Machine-learning estimates, not calculations

When a body-centered tetragonal In(001)/cubic RbGeI₃(110) stack is calculated with estimated r2SCAN+rVV10 (remark: this method failed a lab check: work of separation), the work of separation per unit area is 0.22 J m⁻².
We ran estimated r2SCAN+rVV10 on an orthorhombic Ag₃AsS₄(010)/chalcopyrite-type CuPN₂(110) stack and found that its work of separation per unit area is 0.86 J m⁻².
When a tetragonal ZrO₂(101)/trigonal MgO₂H₂(0001) stack is calculated with estimated r2SCAN+rVV10, the work of separation per unit area is 0.52 J m⁻².
We ran estimated r2SCAN+rVV10 on a hexagonal TaB₂(0001)/orthorhombic Pd₇Se₄(110) stack and found that its work of separation per unit area is 3.91 J m⁻².
We ran estimated r2SCAN+rVV10 on a hexagonal Ta₂AlC(0001)/tetragonal CdAs₂(100) stack (remark: this method failed a lab check: work of separation) and found that its work of separation per unit area is 2.98 J m⁻².
We ran estimated r2SCAN+rVV10 on a cubic Co₂MnGa(110)/tetragonal BaTiO₃(110) stack (remark: this method failed a lab check: work of separation) and found that its work of separation per unit area is 1.65 J m⁻².
We ran estimated r2SCAN+rVV10 on an orthorhombic ZnSiN₂(010)/cubic BAs(110) stack and found that its work of separation per unit area is 1.94 J m⁻².
We ran estimated r2SCAN+rVV10 on a hexagonal Zn(0001)/CaCu5-type ThIr₅(0001) stack and found that its work of separation per unit area is 3.87 J m⁻².